Machine-learning estimates, not calculations

surrogate HSE06 predicts that Ti on Zr's site next to W on Zr's site in monoclinic ZrO2 (P21/c) has a binding energy (positive if they attract) (Ti_Zr(-1) + W_Zr(-1) → Ti_Zr–W_Zr(-2)) of -0.07 eV.
ML-predicted HSE06 gives a C–Pt defect pair (C_Si–Pt_C) in 4H-SiC (remark: shallow levels aren't counted) a transition level below conduction band (+1/0) of 1.58 eV.
ML-HSE06 predicts that an As–K defect pair (As_O–K_i) in anatase TiO2 has a binding energy (positive if they attract) (As_O(+3) + K_i(+1) → As_O–K_i(+4)) of -0.17 eV.
surrogate HSE06 predicts that S on O's site next to interstitial Na in alpha-Al2O3 (R-3c) has a binding energy (positive if they attract) (S_O(+2) + Na_i(+1) → S_O–Na_i(+3)) of -0.41 eV.
ML-estimated HSE06 gives a B–vacancy defect pair (B_Ga–V_Ga) in β-Ga2O3 (#12) a binding energy (positive if they attract) (B_Ga(0) + v_Ga(-1) → B_Ga–v_Ga(-1)) of 0.38 eV.
surrogate r2SCAN predicts that interstitial Re (Re_i) diffusion in bixbyite In2O3 (#206) (+4 charge state) has a migration barrier of 1.75 eV.
surrogate HSE06 predicts that a Hf–Mg defect pair (Hf_Ca–Mg_Ca) in CaF2 (#225) (remark: shallow levels aren't counted) has a transition level above valence band (-1/-2) of 9.34 eV.
ML-HSE06 predicts that an Ag–Ti defect pair (Ag_Al–Ti_Al) in AlN has a binding energy (positive if they attract) (Fermi level at the conduction band's bottom) of -0.39 eV.
ML-predicted HSE06 predicts that a vacancy of Si next to interstitial Fe in diamond cubic Si (Fd-3m) has a binding energy (positive if they attract) (v_Si(-2) + Fe_i(0) → v_Si–Fe_i(-2)) of 1.92 eV.
surrogate HSE06 gives a Sn–Ni defect pair (Sn_C–Ni_i) in cubic diamond (C) a binding energy (positive if they attract) (Fermi level at the valence band's top) of 0.38 eV.
ML-estimated HSE06 gives a Hf–C defect pair (Hf_Ga–C_i) in GaN a binding energy (positive if they attract) (Hf_Ga(+1) + C_i(-1) + e⁻ → Hf_Ga–C_i(-1)) of 1.24 eV.
ML-HSE06 predicts that Mn migration by the interstitial mechanism in Cu2O (Pn-3m) (cuprite, charge 0) has a migration barrier of 0.58 eV.
ML-HSE06 predicts that a F–Na defect pair (F_P–Na_i) in GaP has a binding energy (positive if they attract) (F_P(0) + Na_i(+1) → F_P–Na_i(+1)) of 0.58 eV.
ML-HSE06 gives an In–Na defect pair (In_Hf–Na_Hf) in m-HfO2 a binding energy (positive if they attract) (In_Hf(-1) + Na_Hf(0) → In_Hf–Na_Hf(-1)) of 0.63 eV.
estimated r2SCAN predicts that As migration by the interstitial mechanism in InGaZnO4 (P2/m) (ordered crystalline, charge +5) has a migration barrier of 1.96 eV.
ML-HSE06 predicts that an Y–Li defect pair (Y_Zr–Li_i) in ordered Hf0.5Zr0.5O2 (#7) (atomically ordered alloy) (remark: shallow levels aren't counted) has a transition level above valence band (+1/0) of 0.47 eV.
ML-r2SCAN predicts that migration of the In_C–V_C pair in rock-salt TaC (#225) has a migration barrier of 4.81 eV.
ML-predicted HSE06 predicts that Sn on W's site next to a vacancy of W in 2H-WSe2 (P63/mmc) (remark: shallow levels aren't counted) has a transition level above valence band (-2/-3) of 1.27 eV.
surrogate HSE06 gives a Mn–O defect pair (Mn_Al–O_i) in rhombohedral perovskite LaAlO3 (remark: shallow levels aren't counted) a transition level above valence band (-1/-3) of 3.38 eV.
surrogate r2SCAN gives interstitial Ru (Ru_i) diffusion in AlAs (+1 charge state) a migration barrier of 0.97 eV.
ML-estimated HSE06 gives interstitial Zn (Zn_i) diffusion in zircon-type ZrSiO4 (#141) (+2 charge state) a migration barrier of 0.09 eV.
ML-estimated HSE06 predicts that C on La's site next to N on O's site in hexagonal La2O3 (P-3m1) (remark: shallow levels aren't counted) has a transition level above valence band (+4/+3) of 2.07 eV.
estimated HSE06 gives an Y–Li defect pair (Y_Ge–Li_i) in alpha-quartz GeO2 a binding energy (positive if they attract) (Y_Ge(-1) + Li_i(+1) → Y_Ge–Li_i(0)) of 1.14 eV.
ML-estimated HSE06 gives a F–In defect pair (F_As–In_Ga) in GaAs a binding energy (positive if they attract) (F_As(-2) + In_Ga(0) → F_As–In_Ga(-2)) of 0.62 eV.
surrogate HSE06 gives a Zr–vacancy defect pair (Zr_Ge–V_Ge) in zinc-blende Si0.5Ge0.5 (#216) (atomically ordered alloy) a binding energy (positive if they attract) (Zr_Ge(0) + v_Ge(-1) → Zr_Ge–v_Ge(-1)) of 0.67 eV.
ML-predicted r2SCAN gives migration of the Sn_Zn–V_Zn pair in zinc-blende ZnS (#216) (-2 charge state) a migration barrier of 1.64 eV.
estimated HSE06 predicts that a Re–Na defect pair (Re_W–Na_i) in 2H-WS2 (remark: shallow levels aren't counted) has a transition level above valence band (+1/0) of 0.95 eV.
ML-predicted r2SCAN gives vacancy-mediated Mn diffusion on the Y sublattice in rhombohedral yttrium oxyfluoride (R-3m) (singly positive) a migration barrier of 3.3 eV.
ML-estimated HSE06 gives a Mo–Sn defect pair (Mo_Zn–Sn_Zn) in ZnSe (remark: shallow levels aren't counted) a transition level below conduction band (+3/+2) of 1.81 eV.
ML-predicted HSE06 predicts that an Ag–N defect pair (Ag_Si–N_Si) in beta-Si3N4 (#176) (remark: shallow levels aren't counted) has a transition level above valence band (-4/-5) of 4.57 eV.
ML-estimated r2SCAN predicts that migration of the Se_O–V_O pair in MgO (neutral) has a migration barrier of 5.01 eV.
ML-predicted HSE06 gives Ga on Y's site next to Si on Y's site in cubic Y2O3 (Ia-3) (remark: shallow levels aren't counted) a transition level above valence band (+1/-1) of 4.63 eV.